Output of a DFT surrogate for possibly hypothetical materials (not simulated directly):

[ML-r2SCAN+rVV10 and r2SCAN] CsTlICl in P63/mmc: IIR of the strongest band = 188 km/mol
[ML-r2SCAN meta-GGA] Ca5Nb2W3O19 in Cmcm: IIR of the strongest band = 4939 km/mol
[ML-r2SCAN+U and HSE06] V2OF5 in P1, triclinic: IIR of the strongest band = 1030 km/mol
[ML-r2SCAN meta-GGA] LiAcOBr2 in P4/nmm: IIR of the strongest band = 1083 km/mol
[ML-r2SCAN+U and HSE06] AlO(OH) in Pnma: IIR of the strongest band = 1281 km/mol
[ML-r2SCAN meta-GGA] Y5AgS8 in I-4, tetragonal: IIR of the strongest band = 2039 km/mol
[ML-r2SCAN and HSE06] FeSn6PHO12 in R-3: IIR of the strongest band = 3997 km/mol
[ML-r2SCAN meta-GGA] SrHfZrO5 in C2/c, monoclinic: IIR of the strongest band = 1701 km/mol
[ML-r2SCAN+rVV10 and r2SCAN] Li2Se in C2/m, monoclinic: IIR of the strongest band = 289 km/mol
[ML-r2SCAN+U and HSE06] Zn4Mn3O10 in Cmce: IIR of the strongest band = 2557 km/mol
[ML-r2SCAN+U and HSE06] VFe4Ge3O11 in I422, tetragonal: IIR of the strongest band = 3463 km/mol
[ML-r2SCAN+rVV10 and r2SCAN] Hg3(BS3)2 in R-3c, rhombohedral: IIR of the strongest band = 1702 km/mol
[ML-r2SCAN+U and HSE06] TeW(PO4)2 in P2_1/m, monoclinic: IIR of the strongest band = 3175 km/mol
[ML-r2SCAN+U and HSE06] MnBi2Sb2(PO4)6 in R-3, rhombohedral: IIR of the strongest band = 6580 km/mol
[ML-r2SCAN+U and HSE06] CoTe2O5 in Pbcn, orthorhombic: IIR of the strongest band = 1059 km/mol
[ML-r2SCAN meta-GGA] Ba3Gd4O9 in P6_3/mcm, hexagonal: IIR of the strongest band = 3989 km/mol